Machine-learning estimates, not calculations

2H-MoS2 (P63/mmc), Cl on S's site next to W on Mo's site / estimated hybrid DFT (HSE06) (remark: shallow levels aren't counted) / (0/+1) thermodynamic transition level above the valence band edge: 0.82 eV
HfO2 (Pca21), vacancy of Hf next to interstitial O / ML-estimated hybrid DFT (HSE06) (remark: shallow levels aren't counted) / (-6/-4) thermodynamic transition level above the valence band edge: 3.1 eV
wurtzite gallium mononitride (P63mc, no. 186), F–K defect pair (F_N–K_i) / ML-predicted hybrid DFT (HSE06) (remark: shallow levels aren't counted) / (+1/+3) thermodynamic transition level above the valence band edge: 1.99 eV
hafnium zirconate (Pc, no. 7), B–Mg defect pair (B_Zr–Mg_Zr), an ordered alloy / surrogate hybrid DFT (HSE06) (remark: shallow levels aren't counted) / acceptor ionization energy (-1/0): 1.29 eV
theta-aluminium oxide (C2/m, no. 12), La–W defect pair (La_Al–W_Al) / surrogate hybrid DFT (HSE06) (remark: shallow levels aren't counted) / (0/+1) thermodynamic transition level above the valence band edge: 4.44 eV
diamond cubic elemental silicon (Fd-3m, no. 227), Al–O defect pair (Al_Si–O_Si) / surrogate hybrid DFT (HSE06) (remark: shallow levels aren't counted) / acceptor ionization energy (-1/0): 0.93 eV
cubic Sc2O3 (Ia-3), C on O's site next to Ca on Sc's site / estimated hybrid DFT (HSE06) (remark: shallow levels aren't counted) / acceptor ionization energy (-1/0): 3.49 eV
4H-carborundum, In–Si defect pair (In_Si–Si_C) / ML-estimated hybrid DFT (HSE06) (remark: shallow levels aren't counted) / (0/+1) thermodynamic transition level above the valence band edge: 0.78 eV
hexagonal La2O3 (P-3m1), Mg on La's site next to P on O's site / ML-estimated hybrid DFT (HSE06) (remark: shallow levels aren't counted) / (-2/0) thermodynamic transition level above the valence band edge: 3 eV
wurtzite AlN (P63mc), Ga on Al's site next to Sn on Al's site / surrogate hybrid DFT (HSE06) (remark: shallow levels aren't counted) / (-1/+1) thermodynamic transition level above the valence band edge: 4.49 eV
diamond-cubic germanium (Fd-3m, no. 227), S–Te defect pair (S_Ge–Te_Ge) / ML-hybrid DFT (HSE06) (remark: shallow levels aren't counted) / (0/+2) thermodynamic transition level above the valence band edge: 0.65 eV